Ba-In-Hf compound Ba3In4Hf4 in Immm, (100) surface; ML-DFT-r2SCAN; surface energy γ 0.78 J m⁻²
Ba5Ti8O21 in C2/c, Ba migration by the vacancy mechanism, charge: 2, path: the easiest; ML-r²SCAN on a learned potential's paths; migration barrier Em 2.03 eV
amorphous Sr25Ge21Te54; ML-r²SCAN with HSE06's shift (remark: a learned potential made the glass; this method failed a lab check); estimated optical band gap (Tauc) 1.21 eV
tetragonal Fe2B(001) deposited on ZrSiO4(001) [I41/a]; ML-r²SCAN+rVV10 with HSE06 band edges (remark: this method failed a lab check); electron injection barrier 1.71 eV
TiC in Fm-3m; ML-r²SCAN, quasi-harmonic to first order; r2SCAN-calculated average linear thermal expansivity at T = 300 K 6.0 ×10⁻⁶ K⁻¹
Y4Ni3Ge in Pmm2, (001) surface; ML-DFT-r2SCAN; electron work function 2.79 eV
KCuAl2Te4 in I-4; ML-r²SCAN+rVV10; effective mass of holes 0.84 mₑ
cubic Cu(111) deposited on cubic YNiBi(110); ML-r²SCAN+rVV10 with HSE06 band edges (remark: this method failed a lab check); electron injection barrier 0.14 eV
LiAl2TaN4 (lithium aluminum tantalum nitride) in Pmn21; ML-DFT-r2SCAN; ion-clamped dielectric constant (r²SCAN) 4.87
Fe(110) on LaPO4(010) (monazite structure); ML-r²SCAN+rVV10 with HSE06 band edges; electron injection barrier 3.23 eV
SeO3 in R-3c, F_Se; ML-r²SCAN with HSE06 band edges (remark: further charges may be stable); (+1/0) CTL above the VBM 1.50 eV
Lu-Ac-Cu compound LuAcCu4 in Imm2; ML-DFT-r2SCAN; estimated electronic band gap 0.00 eV
amorphous Al70Si12Au10Sr8 oxide; ML-r²SCAN+rVV10 (remark: a learned potential made the glass); Young's modulus 116 GPa
RhInSb2 in Cmce, (010) surface; ML-r²SCAN+rVV10; electron work function 4.50 eV
Na-Ag-Pt-Au compound Na3Ag3PtAu6 in P21/m; ML-DFT-r2SCAN; G 26.6 GPa
RhPd4Ga5 in P4/mmm; ML-DFT-r2SCAN; ΔHf -0.60 eV/atom
K2Al2Si3O10 in Fdd2; ML-r²SCAN and HSE06; static εr 6.7
amorphous Si76Zr17Al7 oxide; ML-r²SCAN+rVV10 (remark: a learned potential made the glass); density ρ 2.70 g cm⁻³
Zr-V-Pd compound ZrVPd in Imma, (103) surface; ML-DFT-r2SCAN; surface energy γ 2.04 J m⁻²
CaYCuTeSe2 in Cmcm, La_Ca, in the growth that favours it most; ML-r²SCAN+rVV10 with HSE06 band edges (remark: further charges may be stable); E_form (EF at midgap) 0.40 eV
C13H8Tl2N3O4 in Cc; ML-r²SCAN+rVV10; estimated electronic band gap 2.11 eV
monolayer Bi2Se3 on 1T-TaSe2; ML-r²SCAN+rVV10 with HSE06 band edges (remark: this method failed a lab check); electron injection barrier -0.38 eV
Si0.09375Ge0.90625/Al0.375Ga0.625As on GaAs(001); ML-HSE06 + SOC (remark: this method failed a lab check); ΔEv (Si0.09375Ge0.90625 relative to Al0.375Ga0.625As) 0.75 eV
monoclinic NbTe2(20-1) on top of tetragonal BaMoO4(101); ML-r²SCAN+rVV10 (remark: this method failed a lab check); ideal work of separation 0.27 J m⁻²
AlGeTaN4 in P21/c, (102) surface; ML-DFT-r2SCAN; ionization energy 5.47 eV
tetragonal AgGaTe2(101) on top of tetragonal CuInS2(101); ML-r²SCAN+rVV10 (remark: this method failed a lab check); ideal work of separation 0.68 J m⁻²
CaReMo3N4 in Pnma, (203) surface; ML-DFT-r2SCAN; electron work function 3.90 eV
Ba3Be5In2O11 (barium beryllium indium oxide) in F-43m; ML-DFT-HSE06; estimated electronic band gap 4.62 eV
Fe-Co-Rh compound Fe6CoRh5 in Immm, (001) surface; ML-DFT-r2SCAN; surface energy γ 2.25 J m⁻²
hexagonal Zr2InN(0001) deposited on rhombohedral GeSb2Te4(0001); ML-r²SCAN+rVV10 with HSE06 band edges (remark: this method failed a lab check); electron injection barrier -0.10 eV
interface of In0.0625Al0.9375As0.6875P0.3125 with Al0.1875Ga0.8125As0.5P0.375Sb0.125 on a (001) GaAs substrate; ML-HSE06 + SOC (remark: this method failed a lab check); ΔEv (In0.0625Al0.9375As0.6875P0.3125 relative to Al0.1875Ga0.8125As0.5P0.375Sb0.125) -0.59 eV
CoNiP2 (cobalt nickel phosphide) in P21/m, (011) surface; ML-RPBE; adsorption energy of atomic hydrogen at the GGA-RPBE level -0.11 eV